Estimates for ideal, clean interfaces

{"formula": "TaNi₂(001) (I4/mmm)/CoSn(10-10) (P6/mmm)", "xc": "ML-estimated r²SCAN+rVV10", "work of separation per unit area [J/m^2]": 3.6}
{"formula": "VH₂(110) (Fm-3m)/CuGaS₂(101) (I-42d)", "xc": "ML-estimated r²SCAN+rVV10", "remark": "this method failed a lab check: work of separation", "work of separation per unit area [J/m^2]": 1.3}
{"formula": "Gd₂BiO₂(101) (I4/mmm)/Cd(0001) (P6₃/mmc)", "xc": "ML-estimated r²SCAN+rVV10", "work of separation per unit area [J/m^2]": 0.7}
{"formula": "Co(0001) bonded to HfGeO₄(112) (scheelite structure)", "xc": "ML-estimated r²SCAN+rVV10", "remark": "this method failed a lab check: a work of adhesion's change between two substrates", "interface separation energy [J/m^2]": 1.9}
{"formula": "P63/mmc Ru2B3(10-10) on P-3m1 Ta2C(10-10)", "xc": "ML-estimated r²SCAN+rVV10", "work of separation per unit area [J/m^2]": 6.3}
{"formula": "TiC(100) (Fm-3m)/Pt(110) (Fm-3m)", "xc": "ML-estimated r²SCAN+rVV10", "work of separation per unit area [J/m^2]": 3.2}
{"formula": "I4mm BaSrTi2O6(100) [perovskite (110)] on Pnma NdRhO3(100)", "xc": "ML-estimated r²SCAN+rVV10", "work of separation per unit area [J/m^2]": 3}
{"formula": "Nb₃Sn(110) (Pm-3n)/TaN(10-10) (P-62m)", "xc": "ML-estimated r²SCAN+rVV10", "work of separation per unit area [J/m^2]": 4.5}
{"formula": "Im-3m Li(110) on Im-3m Ir3Ge7(100)", "xc": "ML-estimated r²SCAN+rVV10", "work of separation per unit area [J/m^2]": 2.2}
{"formula": "Ni₂B(101) (I4/mcm)/HfTe₃(001) (P2₁/m)", "xc": "ML-estimated r²SCAN+rVV10", "work of separation per unit area [J/m^2]": 1.5}
{"formula": "AlB₂(0001) (P6/mmm)/Mo₂N(001) (I4₁/amd)", "xc": "ML-estimated r²SCAN+rVV10", "work of separation per unit area [J/m^2]": 3.4}
{"formula": "Ga(010) bonded to GaN(11−20) (wurtzite structure)", "xc": "ML-estimated r²SCAN+rVV10", "remark": "this method failed its lab check", "interface separation energy [J/m^2]": 1.6}
{"formula": "P63/mmc AuSn(10-10) on R-3c TeO3(11-20)", "xc": "ML-estimated r²SCAN+rVV10", "remark": "this method failed a lab check: work of separation", "work of separation per unit area [J/m^2]": 2.5}
{"formula": "F-43m ZnTe(111)B on F-43m InP(111)B", "xc": "ML-estimated r²SCAN+rVV10", "work of separation per unit area [J/m^2]": 0.8}
{"formula": "BN(0001) (P6₃/mmc)/GaPO₄(10-10) (P3₁21)", "xc": "ML-estimated r²SCAN+rVV10", "work of separation per unit area [J/m^2]": 0.2}
{"formula": "HfSi₂(021) (Cmcm)/Pt₂Si(112) (I4/mmm)", "xc": "ML-estimated r²SCAN+rVV10", "work of separation per unit area [J/m^2]": 2.8}